Machine-learning estimates, not calculations

1. Pnnm RuP2(101) on P63/mmc AgAlO2(10-10): ML-r2SCAN+rVV10 separation work 1.3 J/m^2
2. monoclinic TaSb2(001)/tetragonal Bi2O2Te(112) interface: ML-r2SCAN+rVV10 (remark: this method failed a lab check: work of separation) separation work 2 J/m^2
3. cubic CoSi(110)/tetragonal AcOCl(001) interface: ML-r2SCAN+rVV10 (remark: this method failed a lab check: work of separation) separation work 0.4 J/m^2
4. rhombohedral CrI3(0001)/CaFe2O4-type SrY2O4(100) interface: ML-r2SCAN+rVV10 separation work 0.3 J/m^2
5. tetragonal Mo5Si3(101)/B2 ErMg(111) interface: ML-r2SCAN+rVV10 separation work 3.4 J/m^2
6. P41212 Ti5Si4(101) on Fm-3m PbTe(110): ML-r2SCAN+rVV10 (remark: this method failed a lab check: work of separation) separation work 1.5 J/m^2
7. L12 CuAu3(111)/PbFCl-type NdOCl(001) interface: ML-r2SCAN+rVV10 (remark: this method failed a lab check: work of separation) separation work 0.4 J/m^2
8. rhombohedral Ti2O3(11-20)/cubic La(111) interface: ML-r2SCAN+rVV10 separation work 2 J/m^2